# Output of a DFT surrogate (not calculations)

| Crystal | Symmetry | Method | Young's modulus of elasticity [GPa] |
|---|---|---|---|
| Y2InThSb2 | P63/mmc | ML-DFT-PBEsol | 85 |
| boron phosphide (BP) | P-1 | ML-r2SCAN+rVV10 | 337 |
| Rh3Si2 | R-3m | ML-DFT-r2SCAN | 253 |
| Sr3MnSn3Bi2Pd9 | Cm | ML-DFT-r2SCAN | 65 |
| LaCoRuGe2 | I-4m2 | ML-DFT-r2SCAN | 175 |
| Sr5As3Cl | P63/mcm | ML-r2SCAN+rVV10 | 63 |
| Ti4MnCo3 | P4/mmm | ML-DFT-r2SCAN | 225 |
| FrLiAl2Te4 | R3m | ML-r2SCAN+rVV10 | 32 |